Machine-learning estimates, not calculations

| Crystal | Symmetry | System | Method | Remark | Result |
|---|---|---|---|---|---|
| zinc-blende ZnS | F-43m | I on S's site next to Si on Zn's site | surrogate HSE06 | - | binding energy in the neutral charge state 0.76 eV |
| C | Fd-3m | Sc on C's site next to interstitial F | ML-predicted HSE06 | - | binding energy (Fermi level at mid-gap) 0.83 eV |
| fluorite CeO2 | - | Ta_Ce-Ni_i pair | ML-HSE06 | shallow levels aren't counted | energy of the 0/-1 transition below the conduction band bottom 0.17 eV |
| zinc-blende GaP | F-43m | complex of substitutional Hf on the Ga sublattice and substitutional O on the P sublattice | ML-estimated HSE06 | - | binding energy in the neutral charge state 2.04 eV |